At the ML-r2SCAN with HSE06's shift level, a-SiAlBaOxNy (Si:Al:Ba = 65:23:12, O:N = 66:34) (remark: a learned potential made the glass; this method failed a lab check) shows an estimated Tauc gap of 5.23 eV.

According to ML-r2SCAN and HSE06, BaGe6N8 (space group C2) has a static dielectric constant of 12.8.

At the ML-r²SCAN level, BaC18H (space group No. 174) shows a resistivity at 300 K of 7.2 μΩ cm.

According to ML-r2SCAN+U, Ce2Nb2O7Cl2 (space group No. 4) has a mean electron effective mass of 2.9 electron masses.

At the ML-r²SCAN level, AlNb3O6 (space group No. 193) shows a shear modulus of 133 GPa.

At the ML-RPBE level, the YCuZnAl2 (110) surface (space group No. 107) shows an adsorption energy of OH by RPBE of -1.37 eV.

At the ML-r2SCAN+rVV10 level, GdScTe3 (space group R3m) shows a hole mass of 0.44 m_e.

At the ML-HSE06+SOC level, the interface of GaAs0.0625P0.375Sb0.5625 with Cd0.6875Mg0.3125S0.875Se0.125, coherently strained to (001)-oriented InP (remark: this method failed a lab check) shows an electron barrier from the first layer into the second of -0.36 eV.